Q: What does ML-DFT (r2SCAN) give for EuAu₄In₈ in I4/mmm?
A: The elastic constant C44 is 20 GPa.